Estimated by a model fitted to DFT

Co2MnSi(110) on Na2HgO2(001) was studied in ML-estimated r2SCAN+rVV10 (remark: this method failed a lab check: work of separation), where its interfacial work of separation equals 0.56 J/m2.
P4/nmm LaCuOS(001) on P4/nmm LaOCl(001) was studied in ML-estimated r2SCAN+rVV10, where its interfacial work of separation equals 0.71 J/m2.
Within ML-estimated r2SCAN+rVV10, NbIr(110) on CuS(0001) is found to have an interfacial work of separation of 2.85 J/m2.
Pbam Y4C5(100) on I4/mmm NbGa3(101) was studied in ML-estimated r2SCAN+rVV10, where its interfacial work of separation equals 1.69 J/m2.
Within ML-estimated r2SCAN+rVV10, Mo2C(010) on Rb2PbCl6(110) (remark: this method failed a lab check: work of separation) is found to have an interfacial work of separation of 1.96 J/m2.
Within ML-estimated r2SCAN+rVV10, bcc W(111) on Pt(110) is found to have an interfacial work of separation of 6.27 J/m2.
Within ML-estimated r2SCAN+rVV10, bcc W(111) on MgSe(100) (remark: this method failed a lab check: work of separation) is found to have an interfacial work of separation of 1.82 J/m2.
Fm-3m Rh2P(100) on I-4m2 KGa3(112) was studied in ML-estimated r2SCAN+rVV10 (remark: this method failed a lab check: work of separation), where its interfacial work of separation equals 3.52 J/m2.
Within ML-estimated r2SCAN+rVV10, MgB2(10-11) on Ti(0001) is found to have an interfacial work of separation of 3.9 J/m2.
Within ML-estimated r2SCAN+rVV10, I4/mmm SrGa4(101) on R-3c Zr3O(10-11) is found to have an interfacial work of separation of 2.95 J/m2.
Co2FeAl(110) on CoGe2(201) was studied in ML-estimated r2SCAN+rVV10, where its interfacial work of separation equals 3.67 J/m2.
TiN(100) on Sr2PdO3(001) was studied in ML-estimated r2SCAN+rVV10 (remark: this method failed a lab check: work of separation), where its interfacial work of separation equals 0.99 J/m2.
Zn(10-10) on NbC(100) was studied in ML-estimated r2SCAN+rVV10, where its interfacial work of separation equals 1.48 J/m2.
Within ML-estimated r2SCAN+rVV10, Fm-3m Na2Se(110) on R-3m BaSiF6(10-10) is found to have an interfacial work of separation of 0.49 J/m2.
Within ML-estimated r2SCAN+rVV10, NiGe(101) on RuAl2(001) (remark: this method failed a lab check: work of separation) is found to have an interfacial work of separation of 3.31 J/m2.
Within ML-estimated r2SCAN+rVV10, La2O2Se(01-11) on ZnSb(001) is found to have an interfacial work of separation of 0.46 J/m2.
Fm-3m Au(110) on I4/m Nb5Se4(110) was studied in ML-estimated r2SCAN+rVV10, where its interfacial work of separation equals 1.41 J/m2.
TiGe2(010) on AuSn(0001) was studied in ML-estimated r2SCAN+rVV10, where its interfacial work of separation equals 2.04 J/m2.
Within ML-estimated r2SCAN+rVV10, P63/mmc WS2(0001) on Fm-3m SnF3(111) is found to have an interfacial work of separation of 0.14 J/m2.
CuAl2(211) on TaNi3(010) was studied in ML-estimated r2SCAN+rVV10, where its interfacial work of separation equals 4.4 J/m2.
MoC(11-20) on Ti6O(10-10) was studied in ML-estimated r2SCAN+rVV10, where its interfacial work of separation equals 5.37 J/m2.
Within ML-estimated r2SCAN+rVV10, BeO2H2(001) on MgH2(100) is found to have an interfacial work of separation of 1.09 J/m2.
Within ML-estimated r2SCAN+rVV10, V-terminated SrVO3(001) covered by Pd(001) (remark: this method has passed no lab check, and failed one on pairs that react) is found to have an interfacial work of separation of 1.69 J/m2.
hexagonal MoTe2(0001) on CsH(100) was studied in ML-estimated r2SCAN+rVV10, where its interfacial work of separation equals 0.3 J/m2.